Estimated by a model fitted to DFT

ML-estimated r²SCAN+rVV10 run on P4_2/mnm CrO2 (110) deposited on Fd-3m MgRh2O4 (110) (remark: this method failed a lab check: work of separation) finished: work of separation = 2.5 J/m²
ML-estimated r²SCAN+rVV10 run on F-43m CdTe (111)B deposited on P6_3/mmc MoS2 (0001) finished: work of separation = 0.3 J/m²
ML-estimated r²SCAN+rVV10 run on I-4 Zr3Te (100) deposited on Fm-3m Co2FeSi (100) finished: work of separation = 3.7 J/m²
ML-estimated r²SCAN+rVV10 run on Pm-3m LiTl(100) on F-43m CuCl(100) (remark: this method failed a lab check: work of separation) finished: work of separation = 1.4 J/m²
ML-estimated r²SCAN+rVV10 run on I4/mcm Ba3TiS5(001) on Pm-3m BaZrO3(100) finished: work of separation = 0.9 J/m²
ML-estimated r²SCAN+rVV10 run on P2_12_12 Pd7Se4 (010) deposited on Pm-3m Ti3InN (110) finished: work of separation = 4.2 J/m²
ML-estimated r²SCAN+rVV10 run on Pnma Ru4Si3 (010) deposited on P4_12_12 MgAs4 (100) (remark: this method failed a lab check: work of separation) finished: work of separation = 1.8 J/m²
ML-estimated r²SCAN+rVV10 run on I-42m Ag2ZnSnS4 (001) deposited on Pm-3m RbAu (110) finished: work of separation = 0.8 J/m²
ML-estimated r²SCAN+rVV10 run on HfGeO4 (001) (scheelite structure)/Bi (0001) interface (remark: this method failed a lab check: a work of adhesion's change between two substrates) finished: work of separation = 0.3 J/m²
ML-estimated r²SCAN+rVV10 run on Fm-3m ScB12 (110) deposited on P2_13 CoSi (110) finished: work of separation = 3.3 J/m²
ML-estimated r²SCAN+rVV10 run on P-3m1 Sc2C (0001) deposited on Fm-3m LaS (100) finished: work of separation = 1.3 J/m²
ML-estimated r²SCAN+rVV10 run on P6/mmm ZrB2 (0001) deposited on P6/mmm NdGa2 (0001) finished: work of separation = 4 J/m²
ML-estimated r²SCAN+rVV10 run on Im-3m Ir3Ge7(100) on Pm-3m PaIr3(100) finished: work of separation = 4 J/m²
ML-estimated r²SCAN+rVV10 run on Fm-3m Pt (111) deposited on P2_13 PtAl (110) finished: work of separation = 3.9 J/m²
ML-estimated r²SCAN+rVV10 run on Fm-3m NiSi2 (110) deposited on Cmce P (010) (remark: this method failed a lab check: work of separation) finished: work of separation = 0.4 J/m²
ML-estimated r²SCAN+rVV10 run on Pm-3m RbAu(110) on Cmcm BaPdS2(110) finished: work of separation = 0.6 J/m²